Machine-learning estimates, not calculations

formula & symmetry & case & theory & remark & result \\
\hline
alpha-Al$_{2}$O$_{3}$ & - & F-Re pair (F$_\text{O}$–Re$_\text{Al}$) & ML-estimated HSE06 hybrid DFT & shallow levels aren't counted & transition level (5+/4+) below E$_{c}$ 7.8 eV \\
monoclinic ZrO$_{2}$ & - & Y-K pair (Y$_\text{Zr}$–K$_\text{i}$) & ML-HSE06 hybrid DFT & - & E$_{b}$ (Y$_\text{Zr}^{0}$ + K$_\text{i}^{1+}$ ⇌ (Y$_\text{Zr}$–K$_\text{i}$)$^{1+}$, positive means attraction) 0.2 eV \\
wurtzite BeO & - & Te–vacancy pair moving on the O sublattice, q = 0 & ML-estimated r2SCAN meta-GGA & - & migration barrier 5.24 eV \\
zinc blende SiC & - & Lu-vacancy pair (Lu$_\text{C}$–Va$_\text{C}$) & ML-predicted HSE06 hybrid DFT & - & E$_{b}$ (Lu$_\text{C}^{1-}$ + Va$_\text{C}^{1+}$ ⇌ (Lu$_\text{C}$–Va$_\text{C}$)$^{0}$, positive means attraction) 3.02 eV \\
ZrSiO4 & I41/amd & Ta migration by the interstitial mechanism, zircon-type, charge 0 & estimated r2SCAN meta-GGA & - & migration barrier 0.71 eV \\
monoclinic Ga$_{2}$O$_{3}$ & - & C-vacancy pair (C$_\text{O}$–Va$_\text{Ga}$) & estimated HSE06 hybrid DFT & - & E$_{b}$ (Fermi level in the middle of the gap, positive means attraction) 6.86 eV \\
anatase TiO$_{2}$ & - & Re interstitial migration, q = +2 & ML-predicted r2SCAN meta-GGA & - & migration barrier 1.84 eV \\
baddeleyite-type HfO$_{2}$ & - & N-N pair (N$_\text{i}$–N$_\text{i}$) & ML-estimated HSE06 hybrid DFT & shallow levels aren't counted & transition level (2+/0) above E$_{v}$ 2.35 eV \\
beta-Si3N4 & P63/m & Sn on Si's site next to interstitial vanadium (V, which isn't a vacancy) & estimated HSE06 hybrid DFT & - & E$_{b}$ (Fermi level at the conduction band minimum, positive means attraction) 0.11 eV \\
cubic BN & - & Ag-Cr pair (Ag$_\text{B}$–Cr$_\text{i}$) & ML-HSE06 hybrid DFT & - & E$_{b}$ (Ag$_\text{B}^{2-}$ + Cr$_\text{i}^{0}$ ⇌ (Ag$_\text{B}$–Cr$_\text{i}$)$^{2-}$, positive means attraction) 1.23 eV \\
InGaZnO4 & P2/m & Mg on Ga's site next to interstitial F, an ordered alloy & ML-estimated HSE06 hybrid DFT & - & E$_{b}$ (neutral defects, positive means attraction) 0.98 eV \\
wurtzite ZnO & - & Sn-Cu pair (Sn$_\text{Zn}$–Cu$_\text{i}$) & surrogate HSE06 hybrid DFT & - & E$_{b}$ (Sn$_\text{Zn}^{2+}$ + Cu$_\text{i}^{2+}$ ⇌ (Sn$_\text{Zn}$–Cu$_\text{i}$)$^{4+}$, positive means attraction) -1.78 eV \\
CdTe & F-43m & S migration by the vacancy mechanism, zinc-blende, on Te's site, paired with a vacancy of Te, charge +1 & ML-estimated r2SCAN meta-GGA & - & migration barrier 1.41 eV \\
wurtzite GaN & - & W interstitial migration, q = +4 & ML-predicted HSE06 hybrid DFT & - & migration barrier 1.57 eV \\
HfZrO4 & Pc & Al on Hf's site next to Ca on Zr's site, an ordered alloy & surrogate HSE06 hybrid DFT & shallow levels aren't counted & transition level (1-/3-) above E$_{v}$ 1.74 eV \\
2H-MoS$_{2}$ & - & Be-Ta pair (Be$_\text{Mo}$–Ta$_\text{Mo}$) & estimated HSE06 hybrid DFT & - & E$_{b}$ (Be$_\text{Mo}^{0}$ + Ta$_\text{Mo}^{1-}$ ⇌ (Be$_\text{Mo}$–Ta$_\text{Mo}$)$^{1-}$, positive means attraction) 0.27 eV \\
zinc blende InP & - & Y-F pair (Y$_\text{In}$–F$_\text{i}$) & surrogate HSE06 hybrid DFT & shallow levels aren't counted & transition level (1+/1-) above E$_{v}$ 0.31 eV \\
alpha-quartz SiO2 & P3221 & N on O's site next to a vacancy of Si & surrogate HSE06 hybrid DFT & - & E$_{b}$ (N$_\text{O}^{1-}$ + Va$_\text{Si}^{4-}$ ⇌ (N$_\text{O}$–Va$_\text{Si}$)$^{5-}$, positive means attraction) -2.43 eV \\
wurtzite AlN & P6$_{3}$mc, #186 & Mo-S pair (Mo$_\text{Al}$–S$_\text{N}$) & ML-predicted HSE06 hybrid DFT & - & E$_{b}$ (Mo$_\text{Al}^{2+}$ + S$_\text{N}^{1+}$ ⇌ (Mo$_\text{Al}$–S$_\text{N}$)$^{3+}$, positive means attraction) -1.12 eV \\
α-quartz GeO$_{2}$ & P3$_{1}$21, #152 & Ti-Ti pair (Ti$_\text{Ge}$–Ti$_\text{Ge}$) & ML-predicted HSE06 hybrid DFT & - & E$_{b}$ (Ti$_\text{Ge}^{0}$ + Ti$_\text{Ge}^{1+}$ ⇌ (Ti$_\text{Ge}$–Ti$_\text{Ge}$)$^{1+}$, positive means attraction) 0.39 eV \\
zinc blende SiGe & - & Bi-La pair (Bi$_\text{Si}$–La$_\text{Ge}$), ordered alloy structure & estimated HSE06 hybrid DFT & - & E$_{b}$ (neutral defects, positive means attraction) 1.28 eV \\
tetragonal SrTiO$_{3}$ & I4/mcm, #140 & Mo-Sb pair (Mo$_\text{Ti}$–Sb$_\text{Sr}$) & ML-predicted HSE06 hybrid DFT & - & E$_{b}$ (neutral defects, positive means attraction) 0.21 eV \\
MgO & Fm$\bar{3}$m, #225 & Be-Na pair (Be$_\text{Mg}$–Na$_\text{i}$) & surrogate HSE06 hybrid DFT & shallow levels aren't counted & donor level (1+/0) above E$_{v}$ 5.71 eV \\
HfSiO4 & I41/amd & F on O's site next to In on Hf's site & ML-estimated HSE06 hybrid DFT & shallow levels aren't counted & transition level (2-/4-) above E$_{v}$ 7.19 eV \\
diamond cubic Si & Fd$\bar{3}$m, #227 & Pd-Li pair (Pd$_\text{Si}$–Li$_\text{i}$) & ML-predicted HSE06 hybrid DFT & shallow levels aren't counted & donor level (1+/0) above E$_{v}$ 0.49 eV \\
ZnTe & F-43m & Ge on Zn's site next to Ta on Zn's site & ML-predicted HSE06 hybrid DFT & - & E$_{b}$ (Ge$_\text{Zn}^{2+}$ + Ta$_\text{Zn}^{1+}$ ⇌ (Ge$_\text{Zn}$–Ta$_\text{Zn}$)$^{3+}$, positive means attraction) -0.48 eV \\
A-La$_{2}$O$_{3}$ & - & Fe-Li pair (Fe$_\text{La}$–Li$_\text{i}$) & ML-HSE06 hybrid DFT & - & E$_{b}$ (Fe$_\text{La}^{0}$ + Li$_\text{i}^{1+}$ ⇌ (Fe$_\text{La}$–Li$_\text{i}$)$^{1+}$, positive means attraction) 0.36 eV \\
cubic In$_{2}$O$_{3}$ & - & C-Fe pair (C$_\text{O}$–Fe$_\text{i}$) & estimated HSE06 hybrid DFT & - & E$_{b}$ (C$_\text{O}^{2+}$ + Fe$_\text{i}^{0}$ + e⁻ ⇌ (C$_\text{O}$–Fe$_\text{i}$)$^{1+}$, positive means attraction) 0.91 eV \\
zinc blende ZnS & - & Ge-Cu pair (Ge$_\text{Zn}$–Cu$_\text{i}$) & ML-estimated HSE06 hybrid DFT & shallow levels aren't counted & transition level (3+/1+) above E$_{v}$ 1.06 eV \\
2H-WSe$_{2}$ & - & Cu-H pair (Cu$_\text{i}$–H$_\text{i}$) & surrogate HSE06 hybrid DFT & shallow levels aren't counted & double donor level (2+/1+) above E$_{v}$ 0.77 eV \\
diamond-cubic C & - & Au interstitial migration, q = 0 & ML-estimated r2SCAN meta-GGA & - & migration barrier 5.13 eV \\
rutile SnO$_{2}$ & - & As–vacancy pair moving on the Sn sublattice, q = -3 & ML-estimated HSE06 hybrid DFT & - & migration barrier 2.74 eV \\